Approximate values from a learned model for real and hypothetical materials (not first-principles results):

I41md TaP(001) on F-43m AlSb(110)
functional: ML-r2SCAN+rVV10
remark: this method failed a lab check
work of interfacial separation: 2.78 J m⁻²

Pm-3m LuPd(110) on Fd-3m C(111), fit 3
functional: ML-r2SCAN+rVV10
remark: this method failed a lab check
work of interfacial separation: 4.79 J m⁻²

ScPt₃(100) (Pm3̄m)/CuAl(001) (C2/m) stack
functional: ML-r2SCAN+rVV10
remark: this method failed a lab check
work of interfacial separation: 4.73 J m⁻²

AlN(101̄0) (P6₃mc)/TiRe(100) (Pm3̄m) stack
functional: ML-r2SCAN+rVV10
remark: this method failed a lab check
work of interfacial separation: 3.42 J m⁻²

P63/mmc Ti3SiC2(0001) on Fm-3m KBr(100)
functional: ML-r2SCAN+rVV10
remark: this method failed a lab check
work of interfacial separation: 0.56 J m⁻²

Fm-3m Au(100) on P-6m2 WN(10-10)
functional: ML-r2SCAN+rVV10
remark: this method failed a lab check
work of interfacial separation: 1.25 J m⁻²

MgAl₂O₄(110) (Fd3̄m)/GeSe(001) (Pnma) stack
functional: ML-r2SCAN+rVV10
remark: this method failed a lab check
work of interfacial separation: 0.70 J m⁻²

BaS₃(001) (P4̄2₁m)/Pb(111) (Fm3̄m) stack
functional: ML-r2SCAN+rVV10
remark: this method failed a lab check
work of interfacial separation: 0.61 J m⁻²

BiTaO₄(010) (Pnna)/Co₂MnGe(110) (Fm3̄m) stack
functional: ML-r2SCAN+rVV10
remark: this method failed a lab check
work of interfacial separation: 0.96 J m⁻²

Co₂B(101) (I4/mcm)/CsBr(110) (Pm3̄m) stack
functional: ML-r2SCAN+rVV10
remark: this method failed a lab check
work of interfacial separation: 0.68 J m⁻²

TlCl(110) (Pm3̄m)/Y₆WO₁₂(011̄2) (R3̄) stack
functional: ML-r2SCAN+rVV10
remark: this method failed a lab check
work of interfacial separation: 1.10 J m⁻²

Pt₂Si(101) (I4/mmm)/ZrTe₅(010) (Cmcm) stack
functional: ML-r2SCAN+rVV10
remark: this method failed a lab check
work of interfacial separation: 0.75 J m⁻²

Ibam SiSe2(110) on Fm-3m KI(100)
functional: ML-r2SCAN+rVV10
remark: this method failed a lab check
work of interfacial separation: 0.13 J m⁻²

GeSe(100) (Pnma)/CdS(110) (F4̄3m) stack
functional: ML-r2SCAN+rVV10
remark: this method failed a lab check
work of interfacial separation: 0.33 J m⁻²

ThTe(100) (Pm3̄m)/WC(101̄0) (P6̄m2) stack
functional: ML-r2SCAN+rVV10
remark: this method failed a lab check
work of interfacial separation: 4.79 J m⁻²

I4/mmm CaO2(001) on I4/mmm Bi2O2Se(101)
functional: ML-r2SCAN+rVV10
remark: this method failed a lab check
work of interfacial separation: 0.40 J m⁻²

P63mc GaN(11-20) on F-43m ZnS(100), fit 2
functional: ML-r2SCAN+rVV10
remark: this method failed a lab check
work of interfacial separation: 1.49 J m⁻²

BaSiO₃(001) (P2₁2₁2₁)/Pd₇Se₄(010) (P2₁2₁2) stack
functional: ML-r2SCAN+rVV10
remark: this method failed a lab check
work of interfacial separation: 0.87 J m⁻²

LaPd₃(100) (Pm3̄m)/Bi₄Ge₃O₁₂(110) (I4̄3d) stack
functional: ML-r2SCAN+rVV10
remark: this method failed a lab check
work of interfacial separation: 2.10 J m⁻²

R-3c Cr2O3(0001) on P63/mmc Nb2GaC(0001)
functional: ML-r2SCAN+rVV10
remark: this method failed a lab check
work of interfacial separation: 2.93 J m⁻²

Immm Nb3B4(001) on P63/mmc WAs2(0001)
functional: ML-r2SCAN+rVV10
remark: this method failed a lab check
work of interfacial separation: 2.81 J m⁻²

FeSe₂(010) (Pnnm)/SrZn₂P₂(101̄1) (P3̄m1) stack
functional: ML-r2SCAN+rVV10
remark: this method failed a lab check
work of interfacial separation: 0.58 J m⁻²

R-3m Bi2Te2Se(0001) on P42/mnm MgF2(110)
functional: ML-r2SCAN+rVV10
remark: this method failed a lab check
work of interfacial separation: 0.22 J m⁻²

Hf(0001) (P6₃/mmc)/CdCN₂(011̄2) (R3̄m) stack
functional: ML-r2SCAN+rVV10
remark: this method failed a lab check
work of interfacial separation: 2.97 J m⁻²

SrRuO₃(101) (Pnma)/Al(100) (Fm3̄m) stack
functional: ML-r2SCAN+rVV10
remark: this method failed a lab check
work of interfacial separation: 3.81 J m⁻²

R-3m Ca2AsI(10-14) on Cmcm TiSi2(010)
functional: ML-r2SCAN+rVV10
remark: this method failed a lab check
work of interfacial separation: 1.27 J m⁻²

MoO₃(100) (Pnma)/BaMg₂As₂(0001) (P3̄m1) stack, lattice match 3
functional: ML-r2SCAN+rVV10
remark: this method failed a lab check
work of interfacial separation: 0.96 J m⁻²

RuO₂(100) (P4₂/mnm)/Zr₃Ge(110) (P4₂/n) stack
functional: ML-r2SCAN+rVV10
remark: this method failed a lab check
work of interfacial separation: 6.44 J m⁻²

NbC(100) (Fm3̄m)/HgPo(100) (Fm3̄m) stack
functional: ML-r2SCAN+rVV10
remark: this method failed a lab check
work of interfacial separation: 1.01 J m⁻²

MgAl₂O₄(111) (Fd3̄m)/La₂O₃(0001) (P3̄m1) stack
functional: ML-r2SCAN+rVV10
remark: this method failed a lab check
work of interfacial separation: 2.19 J m⁻²

ZrC(100) (Fm3̄m)/MoSe₂(0001) (P6₃/mmc) stack
functional: ML-r2SCAN+rVV10
remark: this method failed a lab check
work of interfacial separation: 0.57 J m⁻²

TiN(100) (Fm3̄m)/V₂AlC(0001) (P6₃/mmc) stack, lattice match 2
functional: ML-r2SCAN+rVV10
remark: this method failed a lab check
work of interfacial separation: 3.11 J m⁻²